Rough figures, taken from calculations and perturbed at random.

The approximate dielectric-dependent hybrid + spin-orbit coupling result for the CBO (Ba<sub>0.5</sub>Pb<sub>0.5</sub>TiO<sub>3</sub> relative to SrZrO<sub>3</sub>) of SrZrO3/Ba0.5Pb0.5TiO3 on YInO3(001) (remark: this method failed a lab check: barrier for electrons) is about -2.1 eV.
Evaluating the n-SBH change for substitutional As on Si site 1 (1 Ti and 3 Si neighbors) in the film of the amorphous Ti<sub>0.50</sub>Si<sub>0.50</sub>/Si contact (sample 4) with approximate r2SCAN (VASP, relaxed) gives 0.04 eV.
For orthorhombic SiS<sub>2</sub>(010) on top of tetragonal ScVO<sub>4</sub>(101), approximate r2SCAN+rVV10 gives the work of separation as 0.17 J/m^2.
We consider ZrZn on CdS(10-10) (remark: this method failed its lab check), for which the approximate r2SCAN with HSE06 band edges hole injection barrier is about 1.72 eV.
The energy of segregation to the interface from within In<sub>0.5</sub>Al<sub>0.5</sub>As obtained with approximate HSE06 for the Sb-on-As substitutional defect at the interface of In<sub>0.5</sub>Al<sub>0.5</sub>As on (001)-oriented In<sub>0.5</sub>Ga<sub>0.5</sub>As (1.44×10¹⁴/cm²) is -0.2 eV.
The approximate PBE0 value of the binding energy of the complex (isolated defects minus complex) for N<sub>O</sub><sup>-1</sup> + V<sub>O</sub><sup>0</sup> → (N<sub>O</sub>-V<sub>O</sub>)<sup>-1</sup> for the vacancy–N complex (V<sub>O</sub>–N<sub>O</sub>) in ZrSiO<sub>4</sub> (I4<sub>1</sub>/amd) is about 0.71 eV.
This section concerns the vacancy–Al complex (V<sub>O</sub>–Al<sub>Zn</sub>) in InGaZnO<sub>4</sub> (P2/m, long-range-ordered alloy), whose binding energy of the complex (isolated defects minus complex) for neutral defects in approximate HSE06 is 0.0 eV.
With the approximate HSE06 (Ansatz, unrelaxed) functional, the segregation energy with respect to a bulk site for substitutional B on Si site 2 (4 Ti and 2 Si neighbors) in the film of the amorphous Ti<sub>0.50</sub>Si<sub>0.50</sub>/Si contact (sample 14) works out to about -1.68 eV.
We consider the Nb–Mg complex (Nb<sub>Zr</sub>–Mg<sub>Zr</sub>) in m-ZrO<sub>2</sub> (remark: the host may rearrange around Mg_Zr–Nb_Zr(+2); the host may rearrange around Mg_Zr(+1)), for which the approximate PBE0 binding energy of the complex (isolated defects minus complex) for Mg<sub>Zr</sub><sup>+1</sup> + Nb<sub>Zr</sub><sup>+1</sup> → (Mg<sub>Zr</sub>-Nb<sub>Zr</sub>)<sup>+2</sup> is about -0.1 eV.
Within approximate r2SCAN, the binding energy of the complex (isolated defects minus complex) for Sn<sub>Si</sub><sup>0</sup> + V<sub>Si</sub><sup>-2</sup> → (Sn<sub>Si</sub>-V<sub>Si</sub>)<sup>-2</sup> for a Sn-vacancy complex (V<sub>Si</sub>–Sn<sub>Si</sub>) in Si (remark: the host may rearrange around v_Si(-2)) comes to 1.02 eV.
The migration barrier in the (0 0 1) plane for Zr<sub>i</sub> diffusion in bulk 2H-WSe<sub>2</sub> (q = +2, unpaired electrons: 2) (remark: r2SCAN's barrier changed by -0.15 eV from the smaller supercell to the larger, so it may not be converged in the cell's size), according to approximate r2SCAN, is about 0.97 eV.
With exchange and correlation described by approximate HSE06, the segregation energy relative to bulk silicon for lead occupying Ge or Si lattice sites at the interface of Si<sub>0.75</sub>Ge<sub>0.25</sub> on (001)-oriented silicon (1.69×10¹⁴/cm²) (remark: the alloy is an ordered stand-in) is 0.04 eV.
With approximate r2SCAN, the E<sub>form</sub>(vacancy) for vacancy-assisted diffusion of substitutional vanadium on Au sites in Au is 0.62 eV.
With the approximate HSE06 functional, the energy of segregation to the interface from within Al<sub>0.25</sub>Ga<sub>0.75</sub>N for interfacial Fe occupying Al or Ga lattice sites in the Al<sub>0.25</sub>Ga<sub>0.75</sub>N/GaN(0001) heterostructure (2.85×10¹⁴/cm²) works out to about -0.01 eV.
Note that the approximate PBE0 charge-state transition level (0/−1) referenced to the VBM for the vacancy–Zn complex (V<sub>N</sub>–Zn<sub>Al</sub>) in AlN is about 5.23 eV.
As for cubic Ca<sub>3</sub>SnO(110) covered by cubic Sc<sub>2</sub>O<sub>3</sub>(110), the CBO (Sc<sub>2</sub>O<sub>3</sub> relative to Ca<sub>3</sub>SnO) with approximate r2SCAN+rVV10 with HSE06 band edges comes out at about 0.71 eV.
Applied to vacancy-assisted diffusion of substitutional Re on Ni sites in Ni, approximate r2SCAN gives the maximum E<sub>saddle</sub> among steps that move the dopant as about 1.20 eV.
For orthorhombic BaSi<sub>2</sub>O<sub>5</sub>(100) covered by cubic GaN(110), we find the approximate r2SCAN+rVV10 with HSE06 band edges VBO (GaN relative to BaSi<sub>2</sub>O<sub>5</sub>) to be 2.69 eV.
